Hf13Ta2Ni3B5 in P4/mcc, (101) surface by ML-DFT (r2SCAN) => electron work function 3.76 eV
Pm-3m KHgF3(100) on Fd-3m C(100) by ML-r2SCAN+rVV10 (remark: this method failed a lab check) => interface separation energy 2.60 J m-2
HgSnMg in Pmmn, (011) surface by ML-r2SCAN+rVV10 => surface energy 0.60 J m-2
monoclinic Ag2SiS3(001) covered by rutile RuO2(100) by ML-r2SCAN+rVV10 with HSE06 band edges (remark: this method failed a lab check) => ΦBn 1.99 eV
a-SiO2/a-HfO2 interface with Cs–Sc oxide interlayer (cation ratio 75:25) by ML-DFT (r2SCAN) (remark: a learned potential made the glass; this method failed a lab check; the HfO2 is largely crystalline) => Vth change -1.746 V
SrNi2(VO4)2 in P-1, (01-1) slab, from the bulk band edges by ML-r2SCAN+U => E_vac − E_VBM 7.12 eV
amorphous Ge32As44S24 by ML-r2SCAN+D3 (remark: a learned potential made the glass) => energy of formation -0.02 eV atom⁻¹
C11H17N5O in P-1, (001) surface by ML-DFT (r2SCAN) => E_vac − E_VBM 5.16 eV
TiN in Fm-3m, (100) slab by ML-r2SCAN+rVV10 => electron work function 2.82 eV
GaN/a-Sm0.9Hf0.1O1.33N0.15 interface by ML-r2SCAN with hybrid band edges (remark: a learned potential made the glass; this method failed a lab check; 4f levels left out) => conduction band offset (Sm0.9Hf0.1O1.33N0.15 relative to GaN) 1.23 eV
V3B2 on CdTe(001) by ML-DFT (r2SCAN) => interface energy 1.75 J m-2
amorphous Ti27Sb6Se67 by ML-r2SCAN+rVV10 (remark: a learned potential made the glass) => Young's modulus 32.6 GPa
ZnCO2(TeO3)2 in P2_1/c, substitutional Sc on the Zn site (Sc_Zn) by ML-DD-RSH-CAM (remark: further charges may be stable) => transition level ε(1−/0) measured from the VBM 4.75 eV
AlZnCo2Ni12 in I4cm by ML-DFT (r2SCAN) => bare plasma frequency ωpl 4.62 eV
cubic BaSe(100) on cubic C(100) by ML-r2SCAN+rVV10 (remark: this method failed a lab check) => interface separation energy 0.82 J m-2
C10H8Dy2N4O14S in C2/c by ML-r2SCAN+rVV10 (remark: 4f levels left out) => estimated band gap 3.52 eV
Sb3Si on an a-HfO2 substrate by ML-DFT (r2SCAN) (remark: a learned potential made the glass) => unrelaxed work of adhesion 0.46 J m-2
largely disordered Pb3Ru on amorphous Al2O3 with 4.5 O/nm² between them by ML-DFT (r2SCAN) (remark: a learned potential made the glass) => unrelaxed work of adhesion 1.74 J m-2
amorphous SiO2/HfO2 with an oxide layer of 75% V and 25% Gd by ML-DFT (r2SCAN) (remark: a learned potential made the glass; this method failed a lab check; the HfO2 is largely crystalline) => Vth change -0.240 V
Ca5Ag3 on ZnO(10-10) by ML-r2SCAN with HSE06 band edges (remark: this method failed a lab check) => ΦBn -0.19 eV
GaAlSe2 in I4/mcm by ML-HSEsol => clamped-ion dielectric permittivity ε(∞) 8.1
amorphous Si–As–Te–S (4 at.% Si, 29 at.% As, 53 at.% Te and 14 at.% S) by ML-r2SCAN+rVV10 (remark: a learned potential made the glass) => formation energy E_f 0.04 eV atom⁻¹
MgInGa2 in P4/mmm by ML-DFT (r2SCAN) => estimated band gap 0.00 eV
KNbO3/BaxPb1−xTiO3 (x = 0.5) heterojunction, pseudomorphic on BaSn0.5Ti0.5O3(001) by an ML model of a dielectric-dependent hybrid with spin–orbit coupling (remark: this method failed a lab check) => conduction band offset Ec(Ba0.5Pb0.5TiO3) − Ec(KNbO3) 0.33 eV
YCu2Ga2 in I4/mmm, (001) slab by ML-DFT (r2SCAN) => surface energy 1.56 J m-2
Ce(111) coating on Ga2O3(11−20) (corundum structure) by ML-r2SCAN+rVV10 (remark: this method failed a lab check) => work of interfacial separation per unit area 2.92 J m-2
monolayer BiOI on Mg(0001) by ML-r2SCAN+rVV10 => rigid work of separation 0.25 J m-2
Al2CdSe4 in Fd-3m, (100) surface by ML-DFT (r2SCAN) => surface energy 0.41 J m-2
K4TeAt2 in I4/mmm by ML-r2SCAN+rVV10 => isotopically pure average lattice thermal conductivity at room temperature (r2SCAN, BTE) 0.61 W m⁻¹ K⁻¹
La3Nb6Al2N10 in P3m1 by ML-DFT (r2SCAN) => Drude plasma frequency calculated with r2SCAN 2.80 eV
Cs2YLu3Cu2Te8 in C2 by ML-r2SCAN+rVV10 => formation enthalpy -1.32 eV atom⁻¹
Tl7MoRhW7F48 in Cm by ML-r2SCAN+U and HSE06 => static relative permittivity 9.1